{"formula": "amorphous As92Ti8 oxide", "xc": "an ML model of a learned potential", "density [g/cm³]": 3.57}